{"formula": "B1 Cr1 F6", "sg": "No. 156", "xc": "ML-r2SCAN meta-GGA", "frequency of the highest longitudinal optical (LO) mode at the Γ point [cm⁻¹]": 1145}
{"formula": "SrLa2O4", "sg": "Pnma", "xc": "ML-r2SCAN meta-GGA", "frequency of the highest longitudinal optical (LO) mode at the Γ point [cm⁻¹]": 568}
{"formula": "Ag2 F4 Hg1", "sg": "No. 139", "xc": "ML-r2SCAN meta-GGA", "frequency of the highest longitudinal optical (LO) mode at the Γ point [cm⁻¹]": 417}
{"formula": "As2 Bi4 O11", "sg": "No. 12", "xc": "ML-r2SCAN meta-GGA", "frequency of the highest longitudinal optical (LO) mode at the Γ point [cm⁻¹]": 780}